Estimates from a network trained on simulations.

Calculations on Nd2SeS2 (space group #164) with ML-r2SCAN+rVV10 yield a F_vib(1000 K) of -413 meV per atom.